Properties predicted by machine learning for possibly hypothetical materials.

1. Hf5Sn3/AlAs (001) stack: ML-r²SCAN interface energy per unit area 0.4 J m⁻²